1. Te₀.₄Sb₀.₃₄Ge₀.₂₆ glass: ML-r2SCAN+rVV10 (remark: a learned potential made the glass) Young modulus 28.1 GPa
2. Fr₂ZnBr₄ (P2₁/m): ML-HSE predicted E_g 4.84 eV
3. GaCrSe3 (Cmc21), Cr on Se's site: ML-r2SCAN with HSE06 band edges (remark: further charges may be stable) E(0/-1) - E_VBM 0.94 eV
4. scandium silicon oxynitride glass (Sc₀.₅Si₀.₅O₁.₅₇₂N₀.₁₁₈): ML-r²SCAN (remark: a learned potential made the glass) ε(0) 10.5
5. Ca₄Be₉Zn₃CdS₁₇ (P1̄): ML-r²SCAN bulk elastic modulus 73 GPa
6. Ba₃Ni₄Ge₄ (Immm): ML-HSE predicted E_g 0.00 eV
7. AlP0.4375Sb0.5625/In0.6875Al0.3125As on In0.125Ga0.875As(001): ML-HSE06 + spin-orbit coupling (remark: this method failed a lab check) valence band offset ΔE_v (positive if lower in In₀.₆₈₇₅Al₀.₃₁₂₅As) 0.08 eV
8. Co₂OF₄ (P2₁/c), (101̄) surface: ML-r²SCAN valence band maximum below the vacuum level 7.76 eV
9. La₀.₅Bi₀.₅Sc₀.₅Y₀.₅O₃/KTa₀.₅Sb₀.₅O₃ heterojunction, coherently strained to (001)-oriented PrScO₃: an ML model of a dielectric-dependent hybrid + spin-orbit coupling (remark: this method failed a lab check) valence band offset ΔE_v (positive if lower in KTa₀.₅Sb₀.₅O₃) 1.20 eV
10. MgCdZn₂Te₄ (I4̄2m): ML-r²SCAN enthalpy of formation -0.67 eV/atom
11. Mo(110)/1L phosphorene contact: ML-r2SCAN+rVV10 unrelaxed work of separation W_sep 4.83 J/m2
12. SiO₂(110) [I4̄2d]/InF₃(101̄4) heterostructure: ML-r2SCAN+rVV10 with HSE06 band edges valence band offset ΔE_v (positive if lower in InF₃) 1.50 eV
13. Zr₂Rh/Si(110) stack, with Y segregated at the interface: ML-r²SCAN interfacial energy σ -0.68 J/m2
14. titanium pyroarsenate (Pa3̄), (100) surface: ML-r²SCAN valence band maximum below the vacuum level 8.99 eV
15. non-crystalline Ta-Nb (20 at.% Nb, balance Ta): ML-r²SCAN (remark: a learned potential made the glass; the modulus is about 15% above a fully relaxed glass's) Young modulus 127 GPa
16. Bi(0001)/1L arsenene contact: ML-r2SCAN+rVV10 with HSE06 band edges (remark: this method failed a lab check) n-SBH 0.52 eV